| crystal | theory | barrier height for holes going from Bi4Ge3O12 to CaTiO3 [eV] |
|---|---|---|
| I-43d Bi4Ge3O12(100) on Pnma CaTiO3(010) | ML-r2SCAN+rVV10 with HSE06 band edges | 0.0 |